# Properties predicted by machine learning for real and hypothetical materials

ML-DD-RSH-CAM gives a Si substitutional on As in tetragonal MgAs$_4$ in P4$_1$2$_1$2 (remark: further charges may be stable) a transition level above valence band (0/-1) of 0.25 eV.

ML-r2SCAN gives tetragonal Nb$_2$RuPtSn$_2$ in I$\bar{4}$2d an estimated band gap of 0.79 eV.